These calculated values have been blurred a little, so none is exact.

In approximate HSE06, the E_bind (> 0 is attractive) for F_O′ + V_O′ ⇌ (F_O-V_O)′′ associated with F_O-V_O in cubic Y2O3 (Ia-3, #206) is about -0.26 eV.
Result for Mn3W on amorphous Al2O3 (remark: a learned potential made the glass), approximate r²SCAN level, work of adhesion W_ad for rigid separation: 2.3 J/m2.
Next is Ge on La's site next to a vacancy of La in hexagonal La2O3 (P-3m1) (remark: the host may rearrange around Ge_La–v_La(-4); Ge_La–v_La(-4) may not be converged; Ge_La–v_La can rearrange into a lower defect), where approximate HSE06 puts the E(4-/2-) - E_VBM at 3.66 eV.
The approximate HSE06 value of the ΔE vs. main interface site (N site, GaN atomic layer 4) for the AlN/GaN(0001) heterostructure with an interfacial N atom replaced by Bi (2D concentration of 2.85×10¹⁴ atoms per cm²) is 0.00 eV.
We consider diffusion of the Zn_Al-V_Al complex in Al (Fm-3m, #225, fcc), for which the approximate r²SCAN activation energy of the diffusion coefficient is about 1.45 eV.
The table lists the approximate r2SCAN (Ansatz, relaxing) segregation energy per defect for a Σ11(113) grain boundary in iridium with phosphorus replacing the host atom at the most spacious site as about -1.52 eV.
